Estimated by a model fitted to DFT

Within estimated r2SCAN+rVV10, Hf (101̄0) grown on Ni₂B (101) is found to have a work of separation of 5.06 J/m².
Within estimated r2SCAN+rVV10, B₆O (011̄2) grown on BiOF (001) is found to have a work of separation of 1.84 J/m².
Within estimated r2SCAN+rVV10, Ni₃Sn₄ (201̄) grown on Ti₂AlC (0001) is found to have a work of separation of 3.69 J/m².
I4/mcm CoSn2(110) on I4/mcm Ni2B(110) was studied in estimated r2SCAN+rVV10, where its work of separation equals 3.28 J/m².
Cmcm HfGe2(010) on Fd-3m Bi2Ir2O7(100) was studied in estimated r2SCAN+rVV10, where its work of separation equals 2.98 J/m².
HfMo₂ (100) grown on LaRh₂ (110) was studied in estimated r2SCAN+rVV10, where its work of separation equals 4.32 J/m².
Within estimated r2SCAN+rVV10, cubic GeTe (111) grown on cubic CdSe (111)A is found to have a work of separation of 0.62 J/m².
hexagonal GaN (101̄0) grown on BaBr₂ (101) was studied in estimated r2SCAN+rVV10, where its work of separation equals 0.78 J/m².
Within estimated r2SCAN+rVV10, Ca₂Ta₂O₇ (100) grown on Ag₂BaSnSe₄ (001) is found to have a work of separation of 1.12 J/m².
Within estimated r2SCAN+rVV10, the Au (001)/Sr-terminated orthorhombic perovskite-structured SrZrO₃ (010) interface (remark: this method failed a lab check: a work of adhesion's change between two substrates) is found to have a work of separation of 0.91 J/m².
the Al₃Sc (111)/fluorite-structured CdF₂ (110) interface was studied in estimated r2SCAN+rVV10 (remark: this method failed a lab check: a work of adhesion's change between two substrates), where its work of separation equals 1.54 J/m².
CuAl₂ (101) grown on Au (100) was studied in estimated r2SCAN+rVV10, where its work of separation equals 2.9 J/m².
I4/mmm Mn2Au(001) on I4/m Ti4O5(001) was studied in estimated r2SCAN+rVV10, where its work of separation equals 2.4 J/m².
Within estimated r2SCAN+rVV10, Fm-3m ZrC(100) on R-3 CaSnO3(10-14) (remark: this method failed a lab check: work of separation) is found to have a work of separation of 1.5 J/m².
Within estimated r2SCAN+rVV10, NbP (001) grown on GaF₃ (101̄4) (remark: this method failed a lab check: work of separation) is found to have a work of separation of 2.39 J/m².
Within estimated r2SCAN+rVV10, the Ba (110)/GeO₂ (100) (rutile type) interface (remark: this method failed a lab check: a work of adhesion's change between two substrates) is found to have a work of separation of 2.09 J/m².